# ML estimates for possibly hypothetical materials

Formula  Symmetry  Case  Method  Formation energy E_f [eV]
MnCu15SnPd5  P-4m2  neutral Sn vacancy, Sn-rich  ML-DFT-r2SCAN  1.84
columbite-type nickel(II) niobate  -  neutral Nb vacancy, Nb-rich conditions  ML-r2SCAN+U  14.08
La7O24Yb8Zr  Pm  neutral O vacancy, O-rich conditions  ML-DFT-r2SCAN  5.59
Cs4CaBr6  R-3c  neutral Cs vacancy, Cs-rich  ML-r2SCAN+rVV10  5.23